Surrogate-model predictions

| Compound | Symmetry | System | Functional | Migration barrier [eV] |
|---|---|---|---|---|
| zinc sulfide (ZnS) | No. 216 | diffusion of the Nb(Zn)-v(Zn) complex, zinc-blende, 2- charge state | surrogate r2SCAN | 1.63 |
| silicon carbide (SiC) | No. 186 | migration of the tin interstitial, 4H, 2- charge state | ML-estimated HSE06 | 2.08 |